Neural-network predictions for materials that may not exist

Task: estimate the ML-hybrid DFT (HSE06) result for interstitial S in Be2PoS [P3m1] (remark: further charges may be stable).
Answer: transition level ε(1+/0) measured down from the CBM 1.8 eV